Estimates for ideal, clean interfaces

1. Ti3AlN(100)/InPS4(100) interface: surrogate r2SCAN+rVV10 (remark: this method failed a lab check: work of separation) work of separation W_sep 2.29 J m-2
2. RuAl(100)/ScNiSb(110) interface: surrogate r2SCAN+rVV10 (remark: this method failed a lab check: work of separation) work of separation W_sep 3.76 J m-2
3. Tl(0001)/aluminium diboride-type YB2(10−11): surrogate r2SCAN+rVV10 (remark: this method has passed no lab check, and failed one on pairs that react) work of separation W_sep 1.47 J m-2
4. VB(010)/TaB(001) interface: surrogate r2SCAN+rVV10 work of separation W_sep 5.54 J m-2